Properties predicted by machine learning for real and hypothetical materials

compound & symmetry & functional & ordinary index n_o at 589 nm (E ⊥ c) \\
\hline
RbTl2Fe3F12 & P-31m & ML-r²SCAN shifted to the HSE06 gap & 1.63 \\
Ca3Rh4O9 & R3, #146 & ML-r²SCAN shifted to the HSE06 gap & 2.83 \\
Rb3FeCl5 & I422, #97 & ML-r²SCAN+U+rVV10 shifted to the HSE06 gap & 1.65 \\
KCuP2S6 & I4/mcm & ML-r²SCAN shifted to the HSE06 gap & 2.19 \\
Ag3TeSe3Br & R3m, #160 & ML-r²SCAN+rVV10 shifted to the HSE06 gap & 3.35 \\
SrCrO4 (strontium chromate) & I41/amd, #141 & ML-r²SCAN shifted to the HSE06 gap & 2.00 \\
Nb(SO4)2Br & P-3m1 & ML-r²SCAN shifted to the HSE06 gap with spin–orbit coupling & 2.09 \\
KIO4 (potassium periodate) & I41/a, #88 & ML-r²SCAN shifted to the HSE06 gap & 1.75 \\